Surrogate-model predictions

P4/nmm TmOI(001) on P-3m1 MgBr2(0001) by ML-estimated r2SCAN+rVV10 → work per unit area to separate the interface into two free surfaces 0.18 J/m^2
P2_1/c MoO2(100) on I4/mmm TiGa3(001) by ML-estimated r2SCAN+rVV10 → work per unit area to separate the interface into two free surfaces 2.45 J/m^2
P6_3/mmc Re(0001) on Pm-3m Ti3AlN(110) by ML-estimated r2SCAN+rVV10 → work per unit area to separate the interface into two free surfaces 4.68 J/m^2
Im-3m Nb(110) on Pnma TiB(001) by ML-estimated r2SCAN+rVV10 → work per unit area to separate the interface into two free surfaces 4.65 J/m^2
P2_1/c Co2Al9(001) on P-3m1 SrMg2As2(10-11) by ML-estimated r2SCAN+rVV10 (remark: this method failed a lab check: work of separation) → work per unit area to separate the interface into two free surfaces 1.23 J/m^2
I4_1/a CaZnF4(112) on P6_3mc CdS(11-20) by ML-estimated r2SCAN+rVV10 → work per unit area to separate the interface into two free surfaces 0.7 J/m^2
I4/mcm Zr2Si(001) on P6_222 NbSi2(10-10) by ML-estimated r2SCAN+rVV10 → work per unit area to separate the interface into two free surfaces 3.91 J/m^2
Tl(0001) on N-ended Ti3AlN(111) (antiperovskite structure) by ML-estimated r2SCAN+rVV10 (remark: this method has passed no lab check, and failed one on pairs that react) → reversible work per unit area to separate the interface into two free surfaces 1.24 J/m^2
Fm-3m Fe3Al(111) on Cmcm CaSO4(100) by ML-estimated r2SCAN+rVV10 (remark: this method failed a lab check: work of separation) → work per unit area to separate the interface into two free surfaces 0.72 J/m^2
P63mc ZnO(11-20) on Pnnm FeAs2(010) by ML-estimated r2SCAN+rVV10 → work per unit area to separate the interface into two free surfaces 1.08 J/m^2
Pm-3m RuAl(110) on C2/m As2Te3(100) by ML-estimated r2SCAN+rVV10 (remark: this method failed a lab check: work of separation) → work per unit area to separate the interface into two free surfaces 1.04 J/m^2
Cmcm ScGe(111) on Fm-3m Yb(111) by ML-estimated r2SCAN+rVV10 → work per unit area to separate the interface into two free surfaces 1.85 J/m^2
R3m InSe(0001) on I4/mmm Ba2SnO4(001) by ML-estimated r2SCAN+rVV10 → work per unit area to separate the interface into two free surfaces 0.29 J/m^2
Pm-3m BaMoO3(110) on Pm-3m LaSn3(100) by ML-estimated r2SCAN+rVV10 → work per unit area to separate the interface into two free surfaces 1.16 J/m^2
Pm-3m FeNi3(100) on Pm-3m PdCu3(110) by ML-estimated r2SCAN+rVV10 → work per unit area to separate the interface into two free surfaces 3.29 J/m^2
Fm-3m Au(110) on Pm-3m NdZn(100) by ML-estimated r2SCAN+rVV10 → work per unit area to separate the interface into two free surfaces 3.17 J/m^2
Pnma SrNbO3(100) on Cmcm YSi(111) by ML-estimated r2SCAN+rVV10 → work per unit area to separate the interface into two free surfaces 1.71 J/m^2
Pm-3m ScAl3(100) on Fm-3m KCl(100) by ML-estimated r2SCAN+rVV10 (remark: this method failed a lab check: work of separation) → work per unit area to separate the interface into two free surfaces 0.24 J/m^2
P4/mmm BaNb7O9(001) on Fm-3m Au(110) by ML-estimated r2SCAN+rVV10 → work per unit area to separate the interface into two free surfaces 1.39 J/m^2
Pnma IrSi(011) on R-3m Bi2Te2S(0001) by ML-estimated r2SCAN+rVV10 (remark: this method failed a lab check: work of separation) → work per unit area to separate the interface into two free surfaces 0.56 J/m^2
P-421c Pd4Se(100) on I-42d CaGeN2(001) by ML-estimated r2SCAN+rVV10 (remark: this method failed a lab check: work of separation) → work per unit area to separate the interface into two free surfaces 2.63 J/m^2
Fm-3m SrS(100) on I-42d CdSnAs2(100) by ML-estimated r2SCAN+rVV10 → work per unit area to separate the interface into two free surfaces 0.28 J/m^2
Fm-3m Cu(100) on Pm-3m Po(100) by ML-estimated r2SCAN+rVV10 → work per unit area to separate the interface into two free surfaces 1.53 J/m^2
P-6m2 NbN(10-10) on P6/mmm YB2(11-20) by ML-estimated r2SCAN+rVV10 → work per unit area to separate the interface into two free surfaces 2.22 J/m^2
Fm-3m ThSe(100) on Fm-3m ZrO2(111) by ML-estimated r2SCAN+rVV10 (remark: this method failed a lab check: work of separation) → work per unit area to separate the interface into two free surfaces 1.18 J/m^2
Li(110) on CeO2(110) (fluorite structure) by ML-estimated r2SCAN+rVV10 (remark: this method failed a lab check: a work of adhesion's change between two substrates) → reversible work per unit area to separate the interface into two free surfaces 2.32 J/m^2
P6/mmm YGa2(0001) on Im-3m Li(100) by ML-estimated r2SCAN+rVV10 → work per unit area to separate the interface into two free surfaces 2.17 J/m^2
P6/mmm HfB2(0001) on Pnma Cr3C2(001) by ML-estimated r2SCAN+rVV10 → work per unit area to separate the interface into two free surfaces 5.07 J/m^2
P63/mcm Nb5N6(10-10) on P4/nmm BiOF(001) by ML-estimated r2SCAN+rVV10 (remark: this method failed a lab check: work of separation) → work per unit area to separate the interface into two free surfaces 1.64 J/m^2
Pm-3m TmTl(110) on F-43m TbNiSb(100) by ML-estimated r2SCAN+rVV10 (remark: this method failed a lab check: work of separation) → work per unit area to separate the interface into two free surfaces 1.97 J/m^2
P6/mmm YSi2(10-11) on P-6m2 MoC(10-10) by ML-estimated r2SCAN+rVV10 → work per unit area to separate the interface into two free surfaces 2.79 J/m^2
Fm-3m ZrC(100) on Pnma Ru2Si(001) by ML-estimated r2SCAN+rVV10 → work per unit area to separate the interface into two free surfaces 3.07 J/m^2